All results below come from a machine-learned surrogate that estimates what the named method would give; none is a calculation or measurement. Some random noise has been added.

The surrogate HSE06 functional places the capture energy (drop in energy on adding one neutral interstitial to the neutral cluster) for the complex formed when vanadium at an interstitial site joins a vacancy whose nearest neighbours include four N in Ge at about 2.35 eV.
Next is vanadium substituting for Si and the F_Si substitutional defect on neighbouring sites in Si, where surrogate HSE06 puts the pair stabilization energy (energy saved by combining two neutral defects into a neutral complex) at 2.5 eV.
[surrogate r2SCAN+rVV10] The impurity-modified work of separation for an overlayer of Al(001) on Mg-ended cubic perovskite-type KMgF3(001) with 6.4e14 Mn atoms per square centimetre at the buried interface (remark: this method failed a lab check: a work of adhesion's change between two substrates) is 0.8 J/m².
Estimated neutral complex binding energy for substitutional Te on the O site in the first coordination shell of the F interstitial in β-Ga2O3 (surrogate HSE06): 0.1 eV.
In the case of Ag(111) bonded to Si-ended A15-type V3Si(111) with 7.9e14 atoms/cm² of H in between (remark: not checked against measurements), the work of adhesion (energy per area to part the interface into relaxed surfaces, leaving the impurity where the energy is lower) from surrogate r2SCAN is 1.18 J/m2.
For the binding energy for a defect pair in Ge (Fd-3m) with the Mn interstitial next to an extra Ru atom between lattice sites (remark: all defects neutral), the surrogate HSE06 value is about 1.7 eV.
With the surrogate r2SCAN functional, the interfacial segregation energy (energy at the preferred interface site, taking the semiconductor interior as zero) for interstitial Ag where Sc2Sb meets SiGe(001) (remark: an idealized interface) works out to about -2.25 eV.
In this work, the neutral complex binding energy for the first-neighbour pair formed by one Br atom in place of a host Ge atom and a substitutional Be atom in germanium at the surrogate HSE06 level is about 1.86 eV.
